Machine-learning estimates for possibly hypothetical materials.

monoclinic Y<sub>2</sub>ZnO<sub>4</sub> (C2/m), 300 K by ML-r²SCAN => isotope-pure lattice thermal conductivity (LTC) 2.95 W m⁻¹ K⁻¹
trigonal ordered Ta<sub>0.75</sub>Nb<sub>0.25</sub>Cr<sub>2</sub> (P3m1) by ML-r²SCAN => modulus of elasticity in shear 80 GPa